Output of a DFT surrogate for possibly hypothetical materials.

1. crystalline Al3Mo on amorphous Al2O3: ML-r²SCAN (remark: a learned potential made the glass; this method failed a lab check) Φ_m,eff 3.8 eV
2. BaBi14O42PaSe5Ta (#14): ML-r²SCAN m_h* 4 m_0
3. interface between V2C and AlN (0001): ML-r2SCAN with HSE06 band edges (remark: this method failed a lab check) n-type Schottky barrier height 2.3 eV
4. tellurium (#166), isolated Cu impurity: ML-r2SCAN+rVV10 solution energy E_sol (elemental solute reference) 0.3 eV
5. SbScTi2 (#63): ML-r²SCAN shear modulus G 51 GPa
6. ordered Ba0.875Sr0.125TiO3 (#107), vacancy-mediated oxygen self-diffusion, ion charge: -2, path: the easiest: ML-r2SCAN on a learned potential's paths migration barrier 0.7 eV
7. non-crystalline aluminum lanthanum hafnium zirconium oxynitride (Al0.42La0.26Hf0.21Zr0.11O0.918N0.494): ML-r2SCAN+rVV10 (remark: a learned potential made the glass) energy of formation -2.8 eV atom⁻¹
8. BiRh on amorphous ZrO2 with 2 O/nm² between them: ML-r²SCAN (remark: a learned potential made the glass; this method failed a lab check) Φ_m,eff 4.8 eV
9. amorphous Y0.6Dy0.4O1.5 on GaN: ML-r2SCAN with hybrid band edges (remark: a learned potential made the glass; this method failed a lab check; 4f levels left out) conduction-edge offset (insulator minus the semiconductor) 1.3 eV
10. KAlInGaAu (I4/mmm): ML-r²SCAN bulk modulus B 44 GPa
11. non-crystalline silicon calcium yttrium oxynitride (Si0.59Ca0.21Y0.2O0.725N0.643): ML-r2SCAN+rVV10 (remark: a learned potential made the glass) E-modulus 120 GPa
12. a-In2O3/SiGe3: ML-r2SCAN with hybrid band edges (remark: a learned potential made the glass; this method failed a lab check) conduction-edge offset (insulator minus the semiconductor) -1.2 eV
13. Rb2Cu2HfSe4 (P42/mcm): ML-r²SCAN electronic dielectric permittivity ε_el (r2SCAN meta-GGA) 5.0
14. calcium diselenite (#14): ML-r²SCAN (remark: without LO-TO splitting) ω_max(Γ) 897 cm-1
15. GaAs0.1875Sb0.8125/Al0.8125Ga0.1875As on In0.3125Ga0.6875As(110): ML-HSE06 + spin-orbit coupling (remark: this method failed a lab check) conduction-band edge of the second layer above that of the first layer 0.2 eV
16. AlPd on amorphous SiO2: ML-r²SCAN (remark: a learned potential made the glass; this method failed a lab check) Φ_m,eff 4.2 eV
17. AcCr2 (Cmcm): ML-r²SCAN predicted band gap 0.0 eV
18. Ba6GeSb (#129), (203)-oriented surface: ML-r²SCAN work function 2.2 eV
19. Ag3Cs2In2Lu3Te10 (#2): ML-r²SCAN ε(0) 14
20. AgAuS4SiZn (#82): ML-r2SCAN+rVV10 m_h* 1.2 m_0
21. amorphous Zr86Al14 oxynitride with 75% N: ML-r2SCAN with HSE06's shift (remark: a learned potential made the glass; this method failed a lab check) predicted optical band gap E_g from the Tauc plot 2.8 eV
22. Ge3Ni5 (#193): ML-r²SCAN mean linear CTE at 300 K 14 ppm/°C
23. S2Sr3Te (#164): ML-r2SCAN and r2SCAN+rVV10 ε(0) 11
24. Mo (110)/Mg-terminated KMgF3 (001) (cubic perovskite type) interface: ML-r2SCAN+rVV10 with HSE06 band edges n-type Schottky barrier height 4.0 eV